Values estimated by a neural network for real and hypothetical materials (not calculations):

Q: What does ML-DFT-r2SCAN give for Au$_2$Pt$_2$GaZn$_3$Lu$_2$ [P$\bar{4}$m2, #115]?
A: The lowest plasmon is 13.0 eV.

Task: estimate the ML-DFT-r2SCAN result for RhPd$_4$Sc [Cmmm, #65].
Answer: lowest plasmon 8.0 eV

Task: estimate the ML-DFT-r2SCAN result for Sc4C2SbZn [P-6m2].
Answer: lowest plasmon 13.3 eV

Task: estimate the ML-DFT-r2SCAN result for PtPdTiMg [F$\bar{4}$3m, #216].
Answer: lowest plasmon 12.5 eV

Task: estimate the ML-DFT-r2SCAN result for Zn$_{11}$CuCa [C2/m, #12].
Answer: lowest plasmon 12.0 eV

Task: estimate the ML-DFT-r2SCAN result for Pb$_5$RhY [P4/mmm, #123].
Answer: lowest plasmon 12.9 eV

Q: What does ML-DFT-r2SCAN give for InHf$_4$Sb [I422, #97]?
A: The lowest plasmon is 16.7 eV.

Task: estimate the ML-DFT-r2SCAN result for neodymium rhodium silicide (NdRh2Si2) [I4/mmm, #139].
Answer: lowest plasmon 15.8 eV

Q: What does ML-DFT-r2SCAN give for Zn$_7$Ag$_5$Sr [Imm2, #44]?
A: The lowest plasmon is 9.3 eV.

Task: estimate the ML-DFT-r2SCAN result for ZrSb [Fm$\bar{3}$m, #225].
Answer: lowest plasmon 16.9 eV

Q: What does ML-DFT-r2SCAN give for GaPt$_2$CaSi [P4/nmm, #129]?
A: The lowest plasmon is 15.6 eV.

Task: estimate the ML-DFT-r2SCAN result for Sn8Y [I4/mmm].
Answer: lowest plasmon 13.5 eV